Learned estimates of DFT results for real and hypothetical materials (not first-principles results):

ML-HSE06+D3 predicts that Sn2Bi2Te2Se3 (space group P-3m1, trigonal) has a predicted energy band gap of 0.35 eV.
ML-hybrid DFT (HSE06) predicts that Ra2Cu2Ag3Te6 (space group P3m1, trigonal) has a predicted energy band gap of 0.00 eV.
ML-hybrid DFT (HSE06) predicts that Ba2Pd(SbO4)2 (space group C2/m, monoclinic) has a predicted energy band gap of 2.94 eV.
ML-GW (G0W0@r²SCAN) gives LaCuS2 (space group P21/c, monoclinic) a predicted energy band gap of 1.97 eV.
ML-hybrid DFT (HSE06) gives Pr2Au5Zn5 (space group Pmmm, orthorhombic) (remark: 4f levels left out) a predicted energy band gap of 0.00 eV.
ML-hybrid DFT (HSE06) gives MgReBr6 (space group C2/m, monoclinic) a predicted energy band gap of 2.45 eV.
ML-hybrid DFT (HSE06) predicts that RaRuC2 (space group C2/c) has a predicted energy band gap of 0.17 eV.
ML-G0W0 with spin-orbit coupling predicts that LiBiCl4 (space group P2/m, monoclinic) has a predicted energy band gap of 4.25 eV.
ML-HSE06+D3 predicts that NaRe8Te8Se8B31 (space group P1, triclinic) has a predicted energy band gap of 1.04 eV.
ML-hybrid DFT (HSE06) gives CsK2BiO3 (space group P1, triclinic) a predicted energy band gap of 3.83 eV.
ML-hybrid DFT (HSE06) gives KNa3Ag2P2 (space group Pm, monoclinic) a predicted energy band gap of 1.29 eV.
ML-hybrid DFT (HSE06) gives InTi5Te8 (space group C2/m, monoclinic) a predicted energy band gap of 0.04 eV.
ML-HSE06 with spin-orbit coupling predicts that Li3YV3Zn2Ag7O16 (space group P1, triclinic) has a predicted energy band gap of 2.64 eV.
ML-hybrid DFT (HSE06) predicts that AgBrF6 (space group C2/m, monoclinic) has a predicted energy band gap of 2.70 eV.
ML-hybrid DFT (HSE06) gives Mo3CoOs (space group Cmcm, orthorhombic) a predicted energy band gap of 0.00 eV.
ML-hybrid DFT (HSE06) predicts that Sr4Sn4Te3Se9 (space group Pnma) has a predicted energy band gap of 1.15 eV.
ML-hybrid DFT (HSE06) predicts that ZnMg14MnO16 (space group Pmmm) has a predicted energy band gap of 3.61 eV.
ML-hybrid DFT (HSE06) gives NiPd14Au (space group Amm2) a predicted energy band gap of 0.00 eV.
ML-hybrid DFT (HSE06) predicts that Te3PdO10 (space group P-4, tetragonal) has a predicted energy band gap of 2.22 eV.
ML-G0W0 with spin-orbit coupling gives Rb6MgCu2SnF16 (space group P21/c, monoclinic) a predicted energy band gap of 5.71 eV.
ML-hybrid DFT (HSE06) predicts that YHfO2N (space group I212121) has a predicted energy band gap of 4.14 eV.
ML-hybrid DFT (HSE06) gives GaSeS3 (space group P21/c, monoclinic) a predicted energy band gap of 1.69 eV.
ML-hybrid DFT (HSE06) gives Li2AcAlO4 (space group I-42m, tetragonal) a predicted energy band gap of 6.02 eV.
ML-hybrid DFT (HSE06) gives Ba2SrAlO6 (space group R3) a predicted energy band gap of 1.09 eV.